According to ML-r2SCAN shifted to the HSE06 gap, CsV2SbO8 (space group P-3) has a c-axis refractive index at 589 nm of 1.93. According to ML-r2SCAN+rVV10 shifted to the HSE06 gap, SbIn2SeCl (space group Pmma) has a c-axis refractive index at 589 nm of 3.28. At the ML-r2SCAN+rVV10 shifted to the HSE06 gap level, RbBeScTe3 (space group Cmcm) shows a c-axis refractive index at 589 nm of 3.11. According to ML-r2SCAN+rVV10 shifted to the HSE06 gap, K3Rb3Po2S (space group Pmmn) has a c-axis refractive index at 589 nm of 2.25. At the ML-r2SCAN shifted to the HSE06 gap + SOC level, NaZn2AcO4 (space group Cmcm) shows a c-axis refractive index at 589 nm of 2.00. At the ML-r2SCAN shifted to the HSE06 gap + SOC level, Ba2BiH (space group P4/nmm) shows a c-axis refractive index at 589 nm of 3.63. According to ML-r2SCAN shifted to the HSE06 gap, GeC (space group P63mc) has a c-axis refractive index at 589 nm of 2.75. At the ML-r2SCAN+rVV10 shifted to the HSE06 gap level, KCeTe2 (space group R-3m) shows a c-axis refractive index at 589 nm of 2.27. At the ML-r2SCAN shifted to the HSE06 gap level, K3Mo3RhO8 (space group R-3m) shows a c-axis refractive index at 589 nm of 2.10. At the ML-r2SCAN+rVV10 shifted to the HSE06 gap level, Na5SbS4Br2 (space group Amm2) shows a c-axis refractive index at 589 nm of 1.99. According to ML-r2SCAN+rVV10 shifted to the HSE06 gap, AlInSiGeSb2Se2 (space group P1) has a c-axis refractive index at 589 nm of 4.11. At the ML-r2SCAN shifted to the HSE06 gap level, Ag6Fe2SnS8 (space group P-4m2) shows a c-axis refractive index at 589 nm of 3.34.